| Crystal | Method | Remark | VBO (first layer − the second layer) [eV] |
|---|---|---|---|
| Al0.625Ga0.375As0.125Sb0.875/Al0.75Ga0.25As0.0625Sb0.9375 heterojunction, coherently strained to (001)-oriented GaSb | ML-HSE06 + spin-orbit coupling | this method failed a lab check | 0.04 |
| AlxGa1−xP (x = 0.5)/AlxGa1−xP (x = 0.3125) heterojunction, coherently strained to (110)-oriented GaAs | ML-HSE06 + spin-orbit coupling | this method failed a lab check | -0.11 |
| In0.0625Ga0.9375As0.6875Sb0.3125/GaAs heterojunction, coherently strained to (001)-oriented AlSb | ML-HSE06 + spin-orbit coupling | this method failed a lab check | 0.10 |
| MgS/AlAs1−xSbx (x = 0.4375) heterojunction, coherently strained to (110)-oriented GaAs | ML-HSE06 + spin-orbit coupling | this method failed a lab check | -2.49 |
| HgxCd1−xTe (x = 0.5625)/AlSb heterojunction, coherently strained to (110)-oriented Zn0.3125Mg0.6875Te | ML-HSE06 + spin-orbit coupling | this method failed a lab check | 0.07 |
| AlAs1−xPx (x = 0.6875)/AlAs heterojunction, coherently strained to (110)-oriented AlP0.8125Sb0.1875 | ML-HSE06 + spin-orbit coupling | this method failed a lab check | -0.36 |
| Hg0.125Mg0.875S/AlP on In0.125Ga0.875As(001) | ML-HSE06 + spin-orbit coupling | this method failed a lab check | -1.31 |
| AlAs0.875Sb0.125/In0.625Al0.375As0.625P0.375 on Al0.0625Ga0.9375As(001) | ML-HSE06 + spin-orbit coupling | this method failed a lab check | -0.07 |
| Ge1−xSnx (x = 0.125)/Si1−xGex (x = 0.28125) heterojunction, coherently strained to (001)-oriented Si | ML-HSE06 + spin-orbit coupling | this method failed a lab check | 1.02 |
| InAs1−xPx (x = 0.0625)/ZnTe heterojunction, coherently strained to (001)-oriented GaSb | ML-HSE06 + spin-orbit coupling | this method failed a lab check | 0.07 |
| InAs/Si1−xGex (x = 0.6875) heterojunction, coherently strained to (001)-oriented InP | ML-HSE06 + spin-orbit coupling | this method failed a lab check | -0.29 |
| InxGa1−xSb (x = 0.8125)/InxAl1−xSb (x = 0.5) heterojunction, coherently strained to (110)-oriented InAs0.75P0.25 | ML-HSE06 + spin-orbit coupling | this method failed a lab check | 0.33 |
| Ge/In0.3125Al0.5Ga0.1875Sb heterojunction, coherently strained to (001)-oriented GaAs | ML-HSE06 + spin-orbit coupling | this method failed a lab check | -0.40 |
| InxAl1−xAs (x = 0.8125)/Al0.75Ga0.25As0.25Sb0.75 heterojunction, coherently strained to (001)-oriented GaSb | ML-HSE06 + spin-orbit coupling | this method failed a lab check | -0.25 |
| In0.1875Al0.0625Ga0.75As/InxAl1−xAs (x = 0.0625) heterojunction, coherently strained to (001)-oriented GaP | ML-HSE06 + spin-orbit coupling | this method failed a lab check | 0.57 |
| GaN/MgxZn1−xO (x = 0.1875) heterojunction, coherently strained to (0001)-oriented GaN | ML-HSE06 + spin-orbit coupling | this method failed a lab check | 0.06 |
| ZnxHg1−xSe (x = 0.875)/Ge heterojunction, coherently strained to (110)-oriented Ge | ML-HSE06 + spin-orbit coupling | this method failed a lab check | -1.27 |
| InxGa1−xAs (x = 0.3125)/InP heterojunction, coherently strained to (001)-oriented GaSb | ML-HSE06 + spin-orbit coupling | this method failed a lab check | 0.47 |
| GaAs1−xPx (x = 0.0625)/AlAs1−xPx (x = 0.3125) heterojunction, coherently strained to (001)-oriented In0.0625Al0.9375As | ML-HSE06 + spin-orbit coupling | this method failed a lab check | 0.66 |
| Si1−xSnx (x = 0.03125)/Si1−xGex (x = 0.78125) heterojunction, coherently strained to (001)-oriented GaAs | ML-HSE06 + spin-orbit coupling | this method failed a lab check | -0.37 |
| ZnS1−xSex (x = 0.6875)/In0.125Al0.875P0.75Sb0.25 heterojunction, coherently strained to (001)-oriented InP | ML-HSE06 + spin-orbit coupling | this method failed a lab check | -0.67 |
| AlxGa1−xN (x = 0.625)/InxGa1−xN (x = 0.1875) heterojunction, coherently strained to (0001)-oriented ZnO | ML-HSE06 + spin-orbit coupling | this method failed a lab check | -0.44 |
| In0.0625Al0.1875Ga0.75As/ZnxCd1−xS (x = 0.6875) heterojunction, coherently strained to (110)-oriented GaAs | ML-HSE06 + spin-orbit coupling | this method failed a lab check | 1.43 |
| Si1−xGex (x = 0.8125)/Si1−xGex (x = 0.75) heterojunction, coherently strained to (110)-oriented GaAs | ML-HSE06 + spin-orbit coupling | this method failed a lab check | 0.04 |